# Properties predicted by machine learning

Calculations on K2LiSb [Cmcm] with ML-r²SCAN + SOC yield a conduction-band spin-splitting constant α of 0.0000 eV Å.